Rough figures, taken from calculations and perturbed at random

approximate HSE06 gives a nearest-neighbor Si(Hf)–Nb(Hf) pair in monoclinic hafnia (P21/c) a binding energy (positive means attraction) for (Nb(Hf)–Si(Hf))^- formed from Nb(Hf)^- + Si(Hf)^0 of -0.16 eV. approximate HSE06 gives a nearest-neighbor V(C)–N(C) pair in 4H-silicon carbide (P63mc) a binding energy (positive means attraction) for neutral defects of 2.01 eV. approximate r²SCAN predicts that diffusion of Al-site Sn via Al vacancies in wurtzite aluminum nitride (-2 charge state) has a migration barrier in the (0 0 1) plane of 2.33 eV. approximate HSE06 predicts that a nearest-neighbor V(S)–Na(Zn) pair in cubic zinc sulphide has a binding energy (positive means attraction) for neutral defects of 1.63 eV. approximate HSE06 predicts that a nearest-neighbor Sn(Ga)–Li(Ga) pair in monoclinic gallium(III) oxide has a (+/0) donor level above the valence band of 1.18 eV. approximate HSE06 predicts that a nearest-neighbor Sr(La)–N(O) pair in hexagonal lanthana (remark: N_O–Sr_La(+6) may not be converged; the host may rearrange around N_O(+7); N_O(+7) may not be converged; the host may rearrange around Sr_La(+1)) has a binding energy (positive means attraction) for Fermi level at the host's own trapped hole's level of 0.83 eV. approximate HSE06 predicts that a nearest-neighbor Ta(Hf)–Ga(Hf) pair in HfZrO4 (HZO) (Pc) (ordered alloy) (remark: some electrons of Ga_Hf–Ta_Hf(-4) may be the host's own; some electrons of Ga_Hf–Ta_Hf(-5) may be the host's own; Ga_Hf–Ta_Hf(-5) may not be converged; the host may rearrange around Ga_Hf–Ta_Hf(-5); the host may rearrange around Ga_Hf–Ta_Hf(-4)) has a (4−/5−) transition level above the valence band of 5.69 eV. approximate HSE06 predicts that Al on Zr's site next to N on O's site in monoclinic ZrO2 (P21/c) has a (3+/2+) triple donor level below the conduction band of 3.55 eV. approximate HSE06 gives a nearest-neighbor Ta(Mo)–N(S) pair in 2H-molybdenum disulphide (P63/mmc) an acceptor ionization energy (0/−) of -0.05 eV. approximate HSE06 predicts that P on In's site next to S on P's site in zinc-blende InP (F-43m) has a binding energy (positive means attraction) for EF at midgap of 0.2 eV. approximate HSE06 predicts that a nearest-neighbor V(Ge)–N(Ge) pair in germanium-I has a (−/2−) double acceptor level below the conduction band of 0.23 eV. approximate HSE06 predicts that Al on Ga's site next to Mg on Ga's site in wurtzite GaN (P63mc) has a binding energy (positive means attraction) for (Al(Ga)–Mg(Ga))^- formed from Al(Ga)^0 + Mg(Ga)^- of -0.47 eV. approximate HSE06 predicts that a nearest-neighbor Te(P)–N(P) pair in zinc-blende gallium(III) phosphide (F-43m) (remark: the host may rearrange around N_P–Te_P(-1)) has a binding energy (positive means attraction) for (N(P)–Te(P))^- formed from N(P)^0 + Te(P)^+ + 2 e⁻ of 0.57 eV. approximate HSE06 predicts that a nearest-neighbor N(C)–Al(C) pair in diamond (carbon) has a (+/0) donor level above the valence band of -0.17 eV. approximate HSE06 predicts that a nearest-neighbor Na(Zn)–F(O) pair in zincite (zinc(II) oxide) (remark: a level of Na_Zn may be missing) has a binding energy (positive means attraction) for (F(O)–Na(Zn))^0 formed from F(O)^+ + Na(Zn)^- of 0.91 eV. approximate HSE06 predicts that a nearest-neighbor Zn(Ga)–Li(Zn) pair in InGaZnO4 (IGZO) (P2/m) (ordered alloy) has a binding energy (positive means attraction) for (Li(Zn)–Zn(Ga))^+ formed from Li(Zn)^+ + Zn(Ga)^0 of -0.06 eV. approximate HSE06 predicts that Zr on Al's site next to interstitial H in α-Al2O3 (R-3c) has an acceptor ionization energy (0/−) of 6.78 eV. approximate HSE06 gives a nearest-neighbor Ta(Sn)–Al(Sn) pair in rutile stannic oxide a binding energy (positive means attraction) for (Al(Sn)–Ta(Sn))^+ formed from Al(Sn)^0 + Ta(Sn)^+ of 0.39 eV. approximate HSE06 predicts that a nearest-neighbor Si(Hf)–Al(Si) pair in hafnon (hafnium orthosilicate) (remark: Al_Si–Si_Hf can rearrange into a lower defect) has a binding energy (positive means attraction) for EF at midgap of 0.84 eV. approximate HSE06 predicts that migration of the In interstitial in zinc-blende aluminum arsenide (+1 charge state) has a migration energy (Em) for three-dimensional transport of 0.71 eV. approximate HSE06 gives a nearest-neighbor V(Si)–F(O) pair in Si2N2O (disilicon dinitride oxide) (Cmc21) (remark: v_Si(-3) may not be converged; v_Si can rearrange into a lower defect) a binding energy (positive means attraction) for (F(O)–V(Si))^2- formed from F(O)^+ + V(Si)^3- of 4.37 eV. approximate HSE06 predicts that Ca on La's site next to a vacancy of O in rhombohedral LaAlO3 (R-3c) has an acceptor ionization energy (0/−) of 3.94 eV. approximate HSE06 predicts that In on Si's site next to Se on Si's site in diamond cubic Si (Fd-3m) has a (+/0) donor level above the valence band of 1.24 eV. approximate HSE06 gives Ge on Si's site next to a vacancy of Si in α-quartz SiO2 (P3221) (remark: Ge_Si–v_Si(-1) may not be converged; Ge_Si–v_Si can rearrange into a lower defect) a binding energy (positive means attraction) for (Ge(Si)–V(Si))^- formed from Ge(Si)^0 + V(Si)^- of 1.3 eV.